Estimates for ideal, clean interfaces

ML-predicted r²SCAN+rVV10 predicts that a Ta3AlC2(0001) [P63/mmc]/AgScO2(0001) [R-3m] junction (remark: this method failed a lab check: work of separation) has a work of separation of 2.53 J/m².
ML-predicted r²SCAN+rVV10 predicts that a PrPt2(110) [Fd-3m]/Ge(110) [Fd-3m] junction (remark: this method failed a lab check: work of separation) has a work of separation of 2.62 J/m².
ML-predicted r²SCAN+rVV10 predicts that a Cu3TaS4(100) [P-43m]/NaYS2(10-14) [R-3m] junction has a work of separation of 0.95 J/m².
ML-predicted r²SCAN+rVV10 gives a Mg(10-10) [P63/mmc]/B(01-12) [R-3m] junction (remark: this method failed a lab check: work of separation) a work of separation of 2.71 J/m².
ML-predicted r²SCAN+rVV10 gives an InBi(102) [P4/nmm]/Pd3B(010) [Pnma] junction a work of separation of 2.07 J/m².
ML-predicted r²SCAN+rVV10 gives Pm-3m NiAl(110) on Pm-3m AuZn(100) a work of separation of 2.69 J/m².
ML-predicted r²SCAN+rVV10 gives a MoP2(010) [Cmc21]/SrHg(100) [Pm-3m] junction a work of separation of 2.04 J/m².
ML-predicted r²SCAN+rVV10 predicts that a Sc2C(0001) [P-3m1]/Ta5Si3(110) [I4/mcm] junction has a work of separation of 3.01 J/m².